Estimated by a model fitted to DFT

1. Fm-3m Pd(100) on Fm-3m GeTe(110): surrogate r²SCAN+rVV10 (remark: this method failed a lab check: work of separation) work of separation 2.72 J/m^2
2. Pm-3m ScPt3(111) on Fm-3m Pd(111): surrogate r²SCAN+rVV10 work of separation 4.1 J/m^2
3. Y(0001)/BaF2(111) (fluorite structure): surrogate r²SCAN+rVV10 (remark: this method failed a lab check: a work of adhesion's change between two substrates) work of separation 0.85 J/m^2
4. Ba3P2O8(01-15) (R-3m)/ZnS(100) (F-43m): surrogate r²SCAN+rVV10 work of separation 0.78 J/m^2
5. TiAl(101) (P4/mmm)/Fe2O3(10-11) (R-3c): surrogate r²SCAN+rVV10 (remark: this method failed a lab check: work of separation) work of separation 3.45 J/m^2
6. CrB4(100) (Pnnm)/InAs(110) (F-43m): surrogate r²SCAN+rVV10 (remark: this method failed a lab check: work of separation) work of separation 2.2 J/m^2
7. Pt(111) (Fm-3m)/Y5Si3(10-10) (P63/mcm): surrogate r²SCAN+rVV10 work of separation 4.63 J/m^2
8. Zn(10-10) (P63/mmc)/Ta5B6(010) (Cmmm): surrogate r²SCAN+rVV10 work of separation 3.19 J/m^2